Estimates from a network trained on simulations for materials that may not exist:

ML-r2SCAN+rVV10 run on Rb2GeI2Cl4 (No. 139) finished: energy difference between the first and second conduction bands = 4.0 eV
ML-r²SCAN run on Fe3Al3Ge2 (No. 2) finished: largest atomic magnetic moment = 2.0 μ_B